Approximate values: calculated results with some random noise added.

The approximate HSE06 functional places the E_bind (neutral pair from neutral constituents, positive if bound) for the B_{Si}–O_{C} pair in zinc blende CSi at about 3.5 eV.
[approximate HSE06] The E_bind (neutral pair from neutral constituents, positive if bound) for the S_{N}–Sc_{Ga} pair in wurtzite GaN is about -0.17 eV.
The approximate HSE06 functional places the E_bind (neutral pair from neutral constituents, positive if bound) for Si on Ge's site next to interstitial O in diamond-cubic Ge (Fd-3m) at 0.9 eV.
Approximate HSE06 E_bind (neutral pair from neutral constituents, positive if bound) for F on O's site next to S on O's site in wurtzite ZnO (P63mc): about -0.08 eV.
For the E_bind (neutral pair from neutral constituents, positive if bound) for the P_{Si}–H_{i} pair in sinoite (N2OSi2), the approximate HSE06 value is about 3.1 eV.
The approximate HSE06 data give the E_bind (neutral pair from neutral constituents, positive if bound) for the Ga_{Zn}–Mg_{Zn} pair in GaInO4Zn (P2/m, chemically ordered alloy) as about 0.2 eV.
In the case of Zr on Y's site next to interstitial H in cubic Y2O3 (Ia-3), the E_bind (neutral pair from neutral constituents, positive if bound) from approximate HSE06 is 3.86 eV.
With the approximate HSE06 functional, the E_bind (neutral pair from neutral constituents, positive if bound) for the La_{Hf}–La_{Hf} pair in HfO4Si (I41/amd) works out to about 0.1 eV.
For reference, the approximate HSE06 E_bind (neutral pair from neutral constituents, positive if bound) for the P_{Si}–P_{Si} pair in diamond cubic Si (Fd-3m) is -0.10 eV.
Turning to the Li_{Zn}–Si_{Ga} pair in GaInO4Zn (P2/m, chemically ordered alloy), the approximate HSE06 E_bind (neutral pair from neutral constituents, positive if bound) amounts to 2.9 eV.
